Estimates for ideal, clean interfaces

{"formula": "P-6m2 MoP(10-11) on P4/mbm Mo3B2(201)", "xc": "ML-r2SCAN+rVV10", "work of separation [J/m²]": 3.91}
{"formula": "triiron aluminide (100)/lead(100) junction", "xc": "ML-r2SCAN+rVV10", "work of separation [J/m²]": 1.98}
{"formula": "Y5Ge3(10-10)/silver(100) junction", "xc": "ML-r2SCAN+rVV10", "work of separation [J/m²]": 2.17}
{"formula": "copper disulfide (100)/tin(110) junction", "xc": "ML-r2SCAN+rVV10", "work of separation [J/m²]": 0.74}
{"formula": "MgRh2O4(100)/magnesium oxide (100) junction", "xc": "ML-r2SCAN+rVV10", "work of separation [J/m²]": 1.55}
{"formula": "lead(001)/CrB-structured tantalum monoboride (111)", "xc": "ML-r2SCAN+rVV10", "remark": "this method has passed no lab check, and failed one on pairs that react", "work of separation [J/m²]": 1.82}
{"formula": "Ti2AlC(0001)/CaZnF4(101) junction", "xc": "ML-r2SCAN+rVV10", "remark": "this method failed a lab check: work of separation", "work of separation [J/m²]": 2.88}
{"formula": "Fm-3m Ag(110) on F-43m AlSb(110)", "xc": "ML-r2SCAN+rVV10", "remark": "this method failed a lab check: work of separation", "work of separation [J/m²]": 1.13}